ML estimates for real and hypothetical materials (not calculations).

At the ML-DFT-r2SCAN level, a-SiO2/(Cs,La)Ox/a-HfO2 (Cs:La = 75:25 in the interlayer) (remark: a learned potential made the glass; this method failed a lab check; the HfO2 is largely crystalline) shows a Vth change of -1.866 V. According to ML-DFT-r2SCAN, Ni3In2Zn2 (C2/m) has a bulk modulus of 122 GPa.